1. Ba3YMg5Ga4 (P-3m1): ML-r²SCAN ε″ (interband, 1.5 eV) 20.3
2. Mg$_{3}$MnSb (C2/c, no. 15): ML-r²SCAN ε″ (interband, 1.5 eV) 25.9